Machine-learning estimates, not calculations

{"formula": "hexagonal Ti (10-11) on top of cubic BaMoO3 (110)", "xc": "ML-r²SCAN+rVV10", "work of separation W_sep [J/m²]": 3.3}
{"formula": "Tl (0001) deposited on YB-ended YB2 (11−21)", "xc": "ML-r²SCAN+rVV10", "remark": "this method has passed no lab check, and failed one on pairs that react", "work of separation W_sep [J/m²]": 1.15}
{"formula": "P63/mmc NiSb(0001) on Pm-3m SrTl(100)", "xc": "ML-r²SCAN+rVV10", "work of separation W_sep [J/m²]": 2.26}
{"formula": "β-Ta2N (0001) on top of tetragonal CoGa3 (111)", "xc": "ML-r²SCAN+rVV10", "work of separation W_sep [J/m²]": 4.14}
{"formula": "Fm-3m TbAs(100) on I41/amd LuPO4(110)", "xc": "ML-r²SCAN+rVV10", "remark": "this method failed a lab check: work of separation", "work of separation W_sep [J/m²]": 0.69}
{"formula": "fcc Ag (110) on top of cubic V3Sb (110)", "xc": "ML-r²SCAN+rVV10", "work of separation W_sep [J/m²]": 3.53}
{"formula": "Pb(111) on B-ended W2B(001) (CuAl2 structure)", "xc": "ML-r²SCAN+rVV10", "remark": "this method has passed no lab check, and failed one on pairs that react", "work of separation W_sep [J/m²]": 1.43}
{"formula": "hexagonal Pt2Si3 (0001) on top of cubic Si (110)", "xc": "ML-r²SCAN+rVV10", "remark": "this method failed a lab check: work of separation", "work of separation W_sep [J/m²]": 2.54}
{"formula": "matlockite-type PbBrF (001) on top of tetragonal Ca4As2O (001)", "xc": "ML-r²SCAN+rVV10", "work of separation W_sep [J/m²]": 0.28}
{"formula": "Pbam Y4C5(010) on Pm-3m HoHg(110)", "xc": "ML-r²SCAN+rVV10", "work of separation W_sep [J/m²]": 2.39}
{"formula": "P63/m Nb3S4(10-10) on Pm-3m PrHg(110)", "xc": "ML-r²SCAN+rVV10", "work of separation W_sep [J/m²]": 1.69}
{"formula": "hexagonal Co (0001) on top of fcc Al (111)", "xc": "ML-r²SCAN+rVV10", "work of separation W_sep [J/m²]": 3.63}
{"formula": "hexagonal TaB2 (0001) on top of bcc Mo (111)", "xc": "ML-r²SCAN+rVV10", "work of separation W_sep [J/m²]": 4.99}
{"formula": "cubic MgAg (111) on top of hexagonal Pt2B (0001)", "xc": "ML-r²SCAN+rVV10", "work of separation W_sep [J/m²]": 3.14}
{"formula": "tetragonal MoSi2 (110) on top of monoclinic Bi2In4S9 (001)", "xc": "ML-r²SCAN+rVV10", "remark": "this method failed a lab check: work of separation", "work of separation W_sep [J/m²]": 1.36}
{"formula": "orthorhombic V3B4 (001) on top of hexagonal AuSn (0001)", "xc": "ML-r²SCAN+rVV10", "work of separation W_sep [J/m²]": 3.35}
{"formula": "Ga (010) deposited on ZrN (110)", "xc": "ML-r²SCAN+rVV10", "remark": "this method has passed no lab check, and failed one on pairs that react", "work of separation W_sep [J/m²]": 2.43}
{"formula": "monoclinic TaAs2 (10-1) on top of fcc Ag (110)", "xc": "ML-r²SCAN+rVV10", "work of separation W_sep [J/m²]": 1.43}
{"formula": "P-3m1 Ag2BaS2(10-11) on P-3m1 SrZn2As2(10-11)", "xc": "ML-r²SCAN+rVV10", "work of separation W_sep [J/m²]": 0.97}
{"formula": "Ti (0001) deposited on MoN (10−11)", "xc": "ML-r²SCAN+rVV10", "remark": "this method has passed no lab check, and failed one on pairs that react", "work of separation W_sep [J/m²]": 5.39}
{"formula": "monoclinic MoO2 (100) on top of tetragonal FePt (001)", "xc": "ML-r²SCAN+rVV10", "work of separation W_sep [J/m²]": 2.36}
{"formula": "Pnma Nb2C(100) on R-3m B6P(0001)", "xc": "ML-r²SCAN+rVV10", "remark": "this method failed a lab check: work of separation", "work of separation W_sep [J/m²]": 4.11}
{"formula": "cubic YH2 (110) on top of cubic HfW2 (111)", "xc": "ML-r²SCAN+rVV10", "work of separation W_sep [J/m²]": 2.45}
{"formula": "bcc Cr (110) on top of trigonal GeO2 (10-11)", "xc": "ML-r²SCAN+rVV10", "remark": "this method failed a lab check: work of separation", "work of separation W_sep [J/m²]": 2.86}